RhTe2 (space group No. 205) by ML-DFT-r2SCAN => reflectance at 633 nm 44.6 %
AuAlO3 (space group C2/m), (001) surface, from the bulk band edges by ML-DFT-r2SCAN => CBM depth below vacuum 5.56 eV